Neural-network predictions for materials that may not exist

ML-HSE06 predicts that Li on Mg's site in Cs4Mg3H10 (Cmce) (remark: further charges may be stable) has a (0/+1) defect level above the top of the valence band of 0.99 eV.